Estimates, from a fitted model

Columns: ML-estimated characteristic Debye temperature [K]; ML-estimated highest optical phonon frequency [cm^-1]; ML-estimated mean atomic volume [Å³ per atom]; ML-estimated thermal conductivity [W m⁻¹ K⁻¹]
NiYAsO 310, 490, 15.48, 4.09
CoLaAsS 320, 310, 20.3, 5.2
Ba₃HCl₇ 190, 830, 28.1, 1.05
W₆Ru₆C 380, 470, 13.83, 13.5
Os₂Sr₂O₇ (Fd-3m, no. 227) 420, 730, 13.01, 3.66
P63/mmc Sc0.94La0.06Zr3 290, 210, 23.4, 12.9
Ni₄Ti₃Lu₅Ce₃ 180, 250, 22.4, 1.32
BiHgLu 150, 130, 27.2, 2.54
Mg₂C 800, 410, 13.51, 20.3
Bi₂Cu₂LaSe₂O₄ 230, 490, 17.28, 1.21
Zn3Ru2O7 440, 670, 10.74, 4.25
Mg₆V₆Tm 380, 350, 18.42, 13.3
CdTe₀.₉₇Se₀.₀₃ 160, 160, 33.1, 3.47
CdMgSi₂P₄ 400, 500, 20.8, 10.6
CaSr₂As₂ 240, 190, 31.0, 1.89
Ni₂PtW (Fm-3m, no. 225) 330, 240, 12.92, 24.1
Mo₀.₉₆W₀.₀₄Se₂ 250, 360, 20.1, 28.0
CeSb₂Co₂ (I4/mmm, no. 139) 280, 260, 19.58, 3.23
GePd₂ 260, 250, 14.68, 28.2
TeAsW (P4/nmm, no. 129) 220, 280, 21.5, 5.0
Pb2Ce2Ti2K2O11 350, 760, 14.46, 1.79
B₃IrLa 420, 890, 12.65, 13.0
La3Sb5Pt 230, 170, 28.0, 7.1
La₀.₁Ho₀.₉ 180, 140, 31.5, 8.3